Predictions of a model fitted to DFT for possibly hypothetical materials (not first-principles results).

We ran ML-r2SCAN+rVV10 on 2L-LiPH2O2 (remark: this method failed a lab check) and found that its work of separation is 0.153 J m⁻².
We ran ML-r2SCAN+rVV10 on 2L-ScCl3 (remark: this method failed a lab check) and found that its work of separation is 0.162 J m⁻².